Machine-learning estimates for possibly hypothetical materials (not first-principles results):

rhombohedral BaAl10O16 in #160
functional: ML-r2SCAN shifted to the HSE06 gap
direct absorption coefficient at 589 nm: 0.0 per μm

Mn2Pd5Al in P4/mmm
functional: ML-r2SCAN meta-GGA
net magnetic moment μ: 0.618 μB per atom

Sr3MgInNi4Sn4 in C2/m
functional: ML-r2SCAN meta-GGA
reflectance at 450 nm: 40.2 %

tetragonal NpCrRhBi2 in #119
functional: ML-r2SCAN meta-GGA
volume per atom: 24.1 Å³/atom

cubic Al6CuGePd8 in #229
functional: ML-r2SCAN meta-GGA
unscreened Drude plasma frequency ħω_p: 6.32 eV

monoclinic Rb2CoFeBr5F in #8
functional: ML-r2SCAN+U
largest site-resolved magnetic moment: 3.59 μ_B

orthorhombic bismuthyl fluoride in #61
functional: ML-r2SCAN+rVV10 and r2SCAN
effective mass of the electron polaron: 1.13 m0

amorphous Fe57B39Ta4
functional: ML-r2SCAN meta-GGA
remark: a learned potential made the glass
⟨CN⟩: 11.6

Rb4ZrTe4 in I-42m, at 300 K
functional: ML-r2SCAN+rVV10
50% quantile of the κL-weighted phonon frequency distribution: 17.2 cm-1

SrPdN in P42/mmc
functional: ML-r2SCAN meta-GGA
ε″ (interband, 0.75 eV): 7.5

tetragonal AmICl in #129
functional: ML-r2SCAN+rVV10 shifted to the HSE06 gap
index of refraction at 589 nm for light polarized perpendicular to the c-axis: 2.29

Na2MnSn in P1
functional: ML-r2SCAN meta-GGA
largest site-resolved magnetic moment: 4.2 μ_B

I41/amd Sn(110) on R-3m CdCN2(11-20)
functional: ML-r2SCAN+rVV10
shortest interfacial contact distance: 2.29 Å

Hf14PaCo14Sn7Ge in P4/mmm
functional: ML-DFT (PBEsol)
absolute value of the spin polarization at EF: 41.4 %

KBiGeO4 in P21/m, at 300 K
functional: ML-r2SCAN meta-GGA
% of heat-carrying phonon scattering from 4ph processes: 20.4

CaPd4As2 in P42/mnm
functional: ML-r2SCAN meta-GGA
reflectance at 650 nm: 61.5 %